Estimates, from a fitted model

# ML-estimated band gap [eV]; ML-estimated modulus of rigidity [GPa]; ML-estimated enthalpy of formation from the elements [eV/atom]; ML-estimated total thermal conductivity [W/(m K)]
Mn0.96Cd0.04HClO is 4.6 17.7 -1.55 2.1
SbN is 1.4 43.1 0.20 12
CrCl₁.₈Br₁.₂ is 1.9 13.1 -1.28 1.7
BaMgBiF₀.₉₈Cl₀.₀₂ is 0.9 24.3 -2.01 2.0
Na₂Cd₃Te₄ is 2.0 10.2 -0.67 0.68
Cs₅As₅Se₁₂ is 1.7 6.3 -0.66 0.72
SrGa2Te8Hg4 is 0.9 14.0 -0.47 0.42
Sr3S3ClO8 is 5.4 25.1 -2.39 1.6
RbAg₃Te₁.₂S₀.₈ is 0.9 11.9 -0.47 0.27
Yb₂.₉₇Sc₀.₀₃Sb₅O₁₂ is 2.6 28.1 -2.36 2.3
SrMg₂As₂ (P-3m1) is 1.7 38.0 -1.08 5.7
Rh₂WO₆ is 1.1 84 -1.49 9
La₆MgSn₂Se₀.₅S₁₃.₅ is 2.3 26.4 -1.90 0.8
CoClO (Pnma) is 2.8 24.3 -1.00 5.4
Li₂MnSi₃S₈ is 3.2 17.7 -1.05 1.8
Rb₂TeH₀.₅I₅.₅ is 1.4 5.4 -0.80 0.36
Cs₂VAg₂Se₄ is 1.6 9.9 -0.84 0.47
Cs₄HgSe₄HO₀.₄S₀.₁ (P2₁/c) is 1.8 6.7 -0.96 0.33
Na₀.₉₆K₀.₀₄F is 10.9 28.9 -2.98 10
BaY2S4 is 3.0 32.8 -2.46 1.9
Tb2Hf0.64Zr0.36S5 is 1.5 46.1 -2.13 1.1
Cr₀.₃Fe₁.₇O₃ is 1.9 76 -1.81 7.6
In₀.₉₅Fe₀.₀₅Se is 1.2 15.7 -0.57 2.1
AgBeS₄ScSr is 2.2 31.6 -1.59 1.3
La₂Ge₂Te₇ is 0.40 14.7 -0.88 0.67
Ag₂H₁₂C₃Cl₃Br₂N₆ (P2/c) is 3.5 5.7 -0.26 0.76
Al₀.₂In₀.₈As (F-43m) is 0.8 30.9 -0.35 7.0
BBr₀.₁₅I₂.₈₅ is 3.3 4.04 -0.12 1.3
Sr2CaReI6 is 2.4 10.2 -1.50 0.53
Rb2.96K0.04Ge4Si is 1.3 10.5 -0.23 0.9
Ca₃Mg₆B₄Br₃N₉ is 4.2 28.2 -1.36 4.8
Bi₀.₇₅La₁.₂₅S₃ (C2/m) is 1.3 30.5 -1.65 0.8